Estimates for ideal, clean interfaces

surrogate r2SCAN+rVV10 gives a TiAl₃(001) (I4/mmm)/SrNb₂O₆(010) (P2₁/c) junction (remark: this method failed a lab check: work of separation) a W_sep of 1.84 J m-2.
surrogate r2SCAN+rVV10 predicts that Pnma GeS(100) on F-43m CdSe(110) has a W_sep of 0.31 J m-2.